tetragonal SnO(001)/monoclinic Ta2O5(110) / ML-r2SCAN+rVV10 with HSE06 band edges / VBO (SnO − Ta2O5) 2.42 eV
amorphous Sr43Si30Al21Ti6 oxide / an ML model of a learned potential / mass density 3.53 g/cm3
SrCrTi(PO4)3 (R3c), at 300 K / ML-r2SCAN+U / phonon thermal conductivity of the isotopically pure crystal 1.82 W/(m K)
monoclinic ThSc2SiS9 (P21/c) / ML-r²SCAN / ε_elec from r2SCAN 6.72
tetragonal CuAlSe2(103)/orthorhombic Ag2SeO4(001) / ML-r2SCAN+rVV10 with HSE06 band edges / VBO (CuAlSe2 − Ag2SeO4) 1.16 eV
TiRh3 on top of AlN(10-10) / ML-r2SCAN with HSE06 band edges (remark: this method failed a lab check) / Ec − EF at the interface 2.94 eV
NaSbO3/BiYO3 heterostructure, pseudomorphic on Sr0.5Ca0.5HfO3(001) / an ML model of a dielectric-dependent hybrid + spin-orbit coupling (remark: this method failed a lab check) / CBO (BiYO3 − NaSbO3) 2.42 eV
tetragonal NbMo2O3 (P4/mmm) / ML-r²SCAN / modulus of rigidity (G) 137 GPa